Crystal, Space group, Case, Functional, Remark, Result
"YRh5 on Si(111), with segregated Y", -, -, ML-r²SCAN with HSE06 band edges, this method failed a lab check, n-SBH 0.46 eV
potassium molybdenum oxide K3MoO5, "P63mc, No. 186", -, ML-r²SCAN+U+rVV10, -, formation energy from the elements -1.92 eV atom⁻¹
film of P21/c La2Si2O7(011) on Pm-3m BaSnO3(100), -, -, ML-r²SCAN+rVV10 with HSE06 band edges, -, valence band offset ΔEv (positive if lower in BaSnO3) -0.20 eV
C2/c BiVO4(110) on P41212 TeO2(101), -, -, ML-r²SCAN+rVV10 with HSE06 band edges, -, valence band offset ΔEv (positive if lower in TeO2) 0.25 eV
Ni2PSc2Se3, "P4mm, No. 99", "P_Sc + Sc_P antisite pair, charge: 0", ML-r2SCAN, -, swap energy ΔE_swap for two nearby atoms 3.24 eV
(331)-oriented Ag3Au4In12NaRb4 surface, "F-43m, No. 216", -, ML-r2SCAN, -, electron work function 3.10 eV
amorphous Al55Si30Mg15 oxide, -, -, ML-r²SCAN with HSE06's shift, a learned potential made the glass; this method failed a lab check, predicted Tauc-plot optical bandgap 5.81 eV
strontium vanadium sulfide SrVS3, "P21, No. 4", -, ML-r2SCAN, -, formation energy from the elements -1.59 eV atom⁻¹